Cl₁₁PaPuRb₂Tl [Pc]; ML-r2SCAN+U shifted to the HSE06 gap; refractive index at 589 nm (along c): 1.72
Au₁₂In₃Zn [Pmm2]; ML-r²SCAN; permittivity at 633 nm (ε1): -14.9